{"compound": "Na3EuI6", "space_group": "C2, no. 5", "method": "ML-r2SCAN+rVV10", "bulk modulus B [GPa]": 14.5}
{"compound": "MgSc4S8", "space_group": "R-3m, no. 166", "method": "ML-r²SCAN", "bulk modulus B [GPa]": 49.9}
{"compound": "Sr16Cu7FeO28", "space_group": "P1, no. 1", "method": "ML-r2SCAN+U", "bulk modulus B [GPa]": 108}
{"compound": "CoYO3", "space_group": "Pbca, no. 61", "method": "ML-r²SCAN", "bulk modulus B [GPa]": 206}
{"compound": "Sr2Rh3CuBi4", "space_group": "P-4m2", "method": "ML-r²SCAN", "bulk modulus B [GPa]": 82}
{"compound": "AsUS4", "space_group": "C2/m, no. 12", "method": "ML-r2SCAN+rVV10", "bulk modulus B [GPa]": 31.3}
{"compound": "Al8Ga4Co", "space_group": "R3m, no. 160", "method": "ML-r²SCAN", "bulk modulus B [GPa]": 85}
{"compound": "NdZnSi", "space_group": "P4/nmm, no. 129", "method": "ML-r2SCAN+rVV10", "bulk modulus B [GPa]": 84}